The Co–Cu antisite pair in Ca1 Co4 Cu3 O12 (Im-3) (charge: 0) was studied in ML-r²SCAN+U, where its swap energy ΔE_swap for two nearby atoms equals 0.45 eV. The Nb–Zn antisite pair in strontium zinc niobate (P-3m1) (charge: 0) was studied in ML-r2SCAN meta-GGA, where its swap energy ΔE_swap for two nearby atoms equals 1.14 eV.